Values estimated by a neural network for known or invented materials

* trigonal Hf2KO12Te2Y in P-3, no. 147, (0001) surface, from the bulk band edges: ML-r2SCAN meta-GGA E_vac − E_VBM 6.26 eV
* trigonal yttrium aluminum germanide (YAl2Ge2) in P-3m1, no. 164, (0001) surface: ML-RPBE N adsorption energy (RPBE) -0.25 eV
* P-3m1 Ag2F(10-10) on R-3c InF3(01-12), fit 2: ML-r²SCAN+rVV10 with HSE06 band edges (remark: this method failed a lab check) ΦBn 0.93 eV
* R-3m NaTlO2(10-14) on Pnma Ca2Sn(001): ML-r²SCAN+rVV10 with HSE06 band edges VBO (NaTlO2 − Ca2Sn) -2.70 eV
* trigonal calcium magnesium sulfide (CaMg2S3) in P-3m1, no. 164: ML-HSE06+D3 estimated Eg 3.75 eV
* orthorhombic zinc indium rhodium oxide (ZnInRhO4) in Imma, no. 74, calculated at 300 K: ML-r²SCAN+U lattice thermal conductivity κ_pure of isotopically pure material 23.7 W m⁻¹ K⁻¹
* amorphous Zn70In12Ga12Sn6 oxide: ML-r2SCAN meta-GGA (remark: a learned potential made the glass) zero-frequency dielectric constant 13.2
* hexagonal gold aluminum oxide (AuAlO2) in P63/mmc, no. 194, (10-10) surface: ML-r2SCAN meta-GGA E_vac − E_VBM 4.81 eV
* Nb2VO5 in Cmcm, neutral V vacancy, V-rich: ML-r²SCAN+U E_form 1.65 eV
* La3MnSi5 in P-62m, neutral Mn vacancy, Mn-rich: ML-r2SCAN meta-GGA E_form 0.50 eV
* rhombohedral As5Bi2In3Se5Zn5 in R3m, no. 160: ML-DD-r²SCANH with spin-orbit coupling estimated Eg 0.72 eV
* monoclinic gold nickel fluoride (AuNiF6) in C2, no. 5: ML-r²SCAN+U (remark: without LO-TO splitting) highest Γ-point phonon frequency 572 1/cm